Properties predicted by machine learning for materials that may not exist (not first-principles results).

ML-r2SCAN+rVV10 run on bilayer CaHI (remark: this method failed a lab check) finished: interfacial work of separation = 0.23 J/m^2
ML-r2SCAN+rVV10 run on bilayer TaSe2Cl2 (remark: this method failed a lab check) finished: interfacial work of separation = 0.23 J/m^2
ML-r2SCAN+rVV10 run on CoTeSe (2L) (remark: this method failed a lab check) finished: interfacial work of separation = 0.72 J/m^2
ML-r2SCAN+rVV10 run on bilayer Nb3SiS6 (remark: this method failed a lab check) finished: interfacial work of separation = 0.36 J/m^2